Machine-learning estimates, not calculations

| compound | theory | remark | work of separation [J/m²] |
|---|---|---|---|
| Mo3Si(100) [Pm-3n] on LaSn3(100) [Pm-3m] | estimated r2SCAN+rVV10 | - | 3.47 |
| NbSe2(0001) [P63/mmc] on BaBiO3(111) [C2/m] | estimated r2SCAN+rVV10 | this method failed a lab check: work of separation | 0.58 |
| Fm-3m TiN(100) on F-43m BN(100) | estimated r2SCAN+rVV10 | this method failed a lab check: work of separation | 2.01 |
| BaPd(010) [Cmcm] on KAlF4(102) [P4/mbm] | estimated r2SCAN+rVV10 | this method failed a lab check: work of separation | 0.41 |
| CuAl2(110) [I4/mcm] on CdSe(0001)A [P63mc] | estimated r2SCAN+rVV10 | this method failed a lab check: work of separation | 1.25 |
| YSi(111) [Cmcm] on Hf3AlN(001) [Cmcm] | estimated r2SCAN+rVV10 | - | 2.47 |
| Fm-3m DyH2(111) on P21/c ZrO2(110) | estimated r2SCAN+rVV10 | this method failed a lab check: work of separation | 1.5 |
| I4/m Nb5Te4(110) on I4/mmm TiAl3(001) | estimated r2SCAN+rVV10 | - | 1.76 |